Approximate values from a learned model for possibly hypothetical materials (not first-principles results)

[ML-r2SCAN+rVV10] Sn(SH)Br in #31: compression modulus = 18 GPa
[ML-r2SCAN+rVV10 with HSE06 band edges] TaS2 contact to single-layer MoTe2 (remark: this method failed a lab check): Φ_Bn = 1.4 eV
[ML-DFT (r2SCAN)] SrAg7Zn5 in #44: E_f = -0.1 eV atom⁻¹
[ML-r2SCAN+rVV10] ZrTeSe4 (2L) (remark: this method failed a lab check): separation energy per unit area = 0.27 J m-2
[ML-DFT (r2SCAN)] CsZr2N3 in #36: shear modulus of elasticity = 45 GPa
[ML-r2SCAN+rVV10] CsRb3Te2 in #115, neutral point defect V_Te, Te-rich conditions: energy of formation = 4.0 eV
[an ML model of a dielectric-dependent hybrid + SOC] β-Ga2O3/β-Al0.75In0.5Ga0.75O3 on β-Al0.75In0.25GaO3(001) (remark: this method failed a lab check): VBO (β-Ga2O3 relative to β-Al0.75In0.5Ga0.75O3) = -0.1 eV
[ML-r2SCAN+rVV10] Ba2RaTe3 in #164: hole effective mass m_p* = 0.8 m_0